Estimated by a model fitted to DFT

Within ML-predicted HSE06, an interstitial nitrogen atom adjacent to a scandium atom occupying a hafnium lattice site (N_i–Sc_Hf) in monoclinic hafnium oxide (P2_1/c, No. 14) is found to have a binding energy of the complex for (Sc_Hf-N_i)^{•} formed from Sc_Hf′ + N_i^{••} (positive if bound) of 0.93 eV.
A tungsten atom occupying a molybdenum lattice site adjacent to a chlorine atom occupying a sulfur lattice site (WMo–ClS) in 2H-molybdenum disulfide (P6_3/mmc, No. 194) was studied in surrogate HSE06, where its binding energy of the complex for Fermi level at the conduction band minimum (positive if bound) equals 0.06 eV.